These calculated values have been blurred a little, so none is exact.

Applied to the Sn_In–Si_In complex in zinc-blende InP (F4̄3m) (remark: at or just beyond a band edge in HSE06), approximate HSE06 hybrid DFT gives the E(2+/+) - E_VBM as about 1.65 eV.
Evaluating the highest saddle-point energy for solute jumps for the indium–vacancy pair moving on the gallium sublattice in wurtzite GaN (triply negative) with approximate HSE06 hybrid DFT gives about 1.09 eV.
The E(Ga site, GaN atomic layer 3) − E(main interface site) obtained with approximate r2SCAN meta-GGA for Zn in place of Ga or In at the interface of In0.25Ga0.75N on GaN(0001) (2.85×10¹⁴ per cm²) is 0.10 eV.
This section concerns the Li_Ga–Li_Ga complex in β-Ga₂O₃ (remark: Li_Ga–Li_Ga(-4) may not be converged), whose pair binding energy (positive if bound) for (Li_Ga-Li_Ga)⁴⁻ from Li_Ga²⁻ + Li_Ga²⁻ in approximate PBE0 is -1.7 eV.
The unrelaxed W_sep that approximate r2SCAN meta-GGA assigns to a Zn₃Mn electrode on a-ZrO₂ (remark: a learned potential made the glass) is 1.12 J/m2.
